Estimates from a network trained on simulations

* CaMg3SnN4 (space group I41/a): ML-DFT (r2SCAN) m* of holes parallel to the (001) plane 4 m_e
* trigonal MnNiZnF6 (space group No. 163): ML-r²SCAN+U m* of holes parallel to the (001) plane 7 m_e
* rhombohedral PuRb8S6 (space group No. 148): ML-DFT (r2SCAN) m* of holes parallel to the (001) plane 11 m_e
* Rb2CdSnTe4 (space group I41/amd): ML-r²SCAN+rVV10 m* of holes parallel to the (001) plane 0.8 m_e
* Li3Yb2Ta5O17 (space group R-3): ML-DFT (r2SCAN) m* of holes parallel to the (001) plane 12 m_e
* rhombohedral YLiS2 (space group No. 166): ML-r²SCAN+rVV10 m* of holes parallel to the (001) plane 2.2 m_e
* hexagonal Mn2TeS (space group No. 194): ML-r²SCAN+rVV10 m* of holes parallel to the (001) plane 0.5 m_e
* CsAg2Zn2F7 (space group P4/mcc): ML-DFT (r2SCAN) m* of holes parallel to the (001) plane 4 m_e
* tetragonal Mg2Na6O5 (space group No. 136): ML-DFT (r2SCAN) m* of holes parallel to the (001) plane 9 m_e
* tetragonal SrBaOSe (space group No. 129): ML-r²SCAN+rVV10 m* of holes parallel to the (001) plane 1.2 m_e
* tetragonal WCs2Br2Cl4 (space group No. 139): ML-r²SCAN+U+rVV10 m* of holes parallel to the (001) plane 4 m_e
* tetragonal AlAg2BiSe4 (space group No. 121): ML-r²SCAN+rVV10 m* of holes parallel to the (001) plane 0.6 m_e
* tetragonal Ga4SiSb2Se (space group No. 121): ML-r²SCAN+rVV10 m* of holes parallel to the (001) plane 0.3 m_e
* rhombohedral MnCa3O4 (space group No. 166): ML-DFT (r2SCAN) m* of holes parallel to the (001) plane 9 m_e
* trigonal Mg2SSe (space group No. 156): ML-r²SCAN+rVV10 m* of holes parallel to the (001) plane 1.5 m_e
* Sr2N2S (space group P42/mmc): ML-DFT (r2SCAN) m* of holes parallel to the (001) plane 1.2 m_e
* rhombohedral RhIn3Mg2S8 (space group No. 166): ML-DFT (r2SCAN) m* of holes parallel to the (001) plane 1.8 m_e
* tetragonal Re3CsO6F10 (space group No. 107): ML-DFT (r2SCAN) m* of holes parallel to the (001) plane 19 m_e
* tetragonal AgRb2TeCl5 (space group No. 139): ML-r²SCAN+rVV10 m* of holes parallel to the (001) plane 0.5 m_e
* Mn2GeO6 (space group P42/mnm): ML-DFT (r2SCAN) m* of holes parallel to the (001) plane 1.7 m_e
* rhombohedral Tl6Si2CF6 (space group No. 166): ML-r²SCAN+rVV10 m* of holes parallel to the (001) plane 1.1 m_e
* trigonal AgKTeF6 (space group No. 149): ML-DFT (r2SCAN) m* of holes parallel to the (001) plane 20 m_e
* tetragonal TiFe2P2N6 (space group No. 123): ML-DFT (r2SCAN) m* of holes parallel to the (001) plane 2.0 m_e
* trigonal RhScTeO6 (space group No. 163): ML-DFT (r2SCAN) m* of holes parallel to the (001) plane 5 m_e
* CaSb4Se7 (space group P-3m1): ML-r²SCAN+rVV10 m* of holes parallel to the (001) plane 0.4 m_e
* trigonal AlP3PdSe4 (space group No. 156): ML-r²SCAN+rVV10 m* of holes parallel to the (001) plane 0.8 m_e
* trigonal UScLaO6 (space group No. 149): ML-DFT (r2SCAN) m* of holes parallel to the (001) plane 2.9 m_e
* trigonal PuFrH6 (space group No. 163): ML-r²SCAN+rVV10 m* of holes parallel to the (001) plane 21 m_e
* trigonal ThAgCsBr6 (space group No. 163): ML-r²SCAN+rVV10 m* of holes parallel to the (001) plane 15 m_e
* Mg2BeAsN (space group P4/mmm): ML-DFT (r2SCAN) m* of holes parallel to the (001) plane 0.4 m_e
* tetragonal BiLaOS2: ML-DFT (r2SCAN) m* of holes parallel to the (001) plane 0.20 m_e
* BaNb4O11 (space group P6322): ML-DFT (r2SCAN) m* of holes parallel to the (001) plane 4 m_e